Output of a DFT surrogate (not simulated directly):

With ML-r2SCAN, we obtain for Fe2Co5Mg in I4/mmm a predicted band gap of 0.00 eV. With ML-r²SCAN+U, we obtain for ordered W0.5Mo0.5O3 in P3 a predicted band gap of 2.52 eV. Calculations on Ag24VP7S32 in Cm with ML-r²SCANh yield a predicted band gap of 1.84 eV. With ML-r2SCAN, we obtain for Sc3RhSn in Pnma a predicted band gap of 0.00 eV. With ML-r2SCAN, we obtain for CaPt2GaAl in P21/c a predicted band gap of 0.00 eV. With ML-r2SCAN, we obtain for Cr3PtAu24 in Immm a predicted band gap of 0.00 eV. Calculations on Be31VO32 in Cm with ML-r2SCAN yield a predicted band gap of 1.89 eV. Calculations on Mg2Pd3In in R-3m with ML-r2SCAN yield a predicted band gap of 0.00 eV. With ML-r2SCAN, we obtain for BaCa2Ag4 in Immm a predicted band gap of 0.00 eV. Calculations on V16OsC8As7 in P-6m2 with ML-r2SCAN yield a predicted band gap of 0.00 eV. Calculations on Sr2Al2Ge2Te in R-3m with ML-r2SCAN yield a predicted band gap of 0.00 eV. With ML-r2SCAN, we obtain for 12H AlON polytypoid (Al6O3N4) in P63/mmc a predicted band gap of 3.44 eV. With ML-r2SCAN, we obtain for TaGa6Ge in P-6m2 a predicted band gap of 0.00 eV. Calculations on Sr2GaNbO6 in P6122 with ML-r²SCAN+U yield a predicted band gap of 3.70 eV. Calculations on CrNi6Ga in P4/mmm with ML-PBEsol yield a predicted band gap of 0.00 eV. Calculations on BiFeTeO6 in P312 with ML-r²SCAN+rVV10 yield a predicted band gap of 1.58 eV.